# Neural-network predictions for real and hypothetical materials (not first-principles results)

NH4Ni(HCO2)Br2 (No. 15) was studied in ML-HSE06 hybrid DFT, where its electronic permittivity equals 3.03.
a KTaO3/NaSbO3 heterostructure (substrate: Sr0.5Ca0.5TiO3(001)) was studied in an ML model of a dielectric-dependent hybrid+SOC (remark: this method failed a lab check), where its electron barrier from the first layer into the second equals -0.85 eV.
YHfGa2Fe8B5 (Cmmm) was studied in ML-r2SCAN meta-GGA, where its plasma frequency equals 2.39 eV.
Within ML-r2SCAN+rVV10 with HSE06 band edges, an orthorhombic ZnGeN2(100)/pyrochlore Lu2Sn2O7(110) junction is found to have a valence offset (film less substrate) of 1.33 eV.